Surrogate-model predictions

When the nearest-neighbour configuration of interstitial Cu and the Fe_i defect in monoclinic HfO2 is calculated with ML-HSE06, the charge-conserving binding energy for Cu_i(+2) + Fe_i(+2) → Cu_i–Fe_i(+4) is -0.58 eV.
When the S_O-Y_Sc pair in bixbyite Sc2O3 is calculated with estimated HSE06, the neutral binding energy is 0.12 eV.
We ran ML-HSE06 on P on O's site next to a vacancy of O in wurtzite BeO and found that its binding energy (positive if they attract) (P_O(-1) + v_O(0) → P_O–v_O(-1)) is 0.73 eV.
We ran ML-predicted HSE06 on Na on the W site beside B in place of one W atom in bulk 2H-WSe2 and found that its binding energy associated with B_W(-2) + Na_W(-1) → B_W–Na_W(-3) is 0.6 eV.
We ran ML-HSE06 on Ca at a Si site beside Be at a Si site in α-quartz SiO2 and found that its pair binding energy (Be_Si(-2) + Ca_Si(-1) → Be_Si–Ca_Si(-3)) is -0.42 eV.
When a nearest-neighbor pair of a chlorine interstitial and a Hf_Zn substitution in wurtzite ZnO is calculated with ML-HSE06, the binding energy of the complex formed via Hf_Zn(+2) + Cl_i(+1) → Hf_Zn–Cl_i(+3) is -0.93 eV.
We ran ML-predicted HSE06 on Nb on Ga's site next to Zn on Ga's site in β-Ga2O3 and found that its binding energy (positive if they attract) (between neutral defects) is 3.2 eV.
When a nearest-neighbor pair of a P atom occupying an O site and Cl in place of one O atom in α-Al2O3 is calculated with ML-predicted HSE06, the binding energy evaluated at the valence band's top is -1.16 eV.
When substitutional W on the Ga sublattice beside F in place of one N atom in wurtzite GaN [P63mc] is calculated with ML-predicted HSE06, the equilibrium binding energy at the valence band's top is -2.74 eV.
We ran surrogate HSE06 on Nb on Mo's site next to a vacancy of Mo in bulk 2H-MoS2 and found that its complex binding energy, Nb_Mo(-1) + v_Mo(-1) → Nb_Mo–v_Mo(-2) is -0.25 eV.
We ran surrogate HSE06 on C on In's site next to Sr on In's site in CuAu-I ordered InGaAs2 [P-4m2] (an ordered alloy) and found that its E_B (neutral) is 1.33 eV.
We ran surrogate HSE06 on a P_Ca substitution next to a F vacancy in fluorite CaF2 and found that its binding energy of the complex formed via P_Ca(+3) + v_F(+1) → P_Ca–v_F(+4) is -0.6 eV.
We ran ML-estimated HSE06 on the P_Al-Li_i pair in wurtzite AlN [P63mc] and found that its association energy for P_Al(+2) + Li_i(+1) → P_Al–Li_i(+3) is -1.03 eV.
When La on Si's site next to P on Si's site in beta-Si3N4 [P63/m] is calculated with ML-estimated HSE06, the binding energy associated with La_Si(0) + P_Si(+1) → La_Si–P_Si(+1) is 0.67 eV.
When Ga replacing a Sn atom next to Nb on the Sn site in litharge-type SnO is calculated with estimated HSE06, the fixed-charge binding energy (q = 0) is 0.3 eV.
We ran ML-HSE06 on Se at a site normally held by O directly beside a single Sr atom replacing Ga in InGaZnO4 [P2/m] (an ordered alloy) and found that its reaction energy gain for Se_O(+1) + Sr_Ga(-1) → Se_O–Sr_Ga(0) is 0.72 eV.